Estimated by a model fitted to DFT

We ran estimated HSE on a H interstitial defect next to a vanadium interstitial defect in h-BN (space group P6₃/mmc) and found that its Eb (positive if bound) for Fermi energy at the valence band edge is -1.56 eV.

When a Ni interstitial beside Al substituting for Si in beta-SiC is calculated with ML-estimated HSE06, the binding energy at E_F = the valence band's top is 1 eV.

When Pd on the Si sublattice with Ni at an interstitial site as its nearest neighbour in diamond cubic Si (space group Fd-3m) is calculated with estimated HSE06, the pair binding energy for a Fermi level at the valence band's top is 0.36 eV.

We ran ML-estimated HSE06 on As on O's site next to Nb on Ge's site in quartz-type GeO2 and found that its complex binding energy, As_O(-1) + Nb_Ge(+1) → As_O–Nb_Ge(0) is 1.54 eV.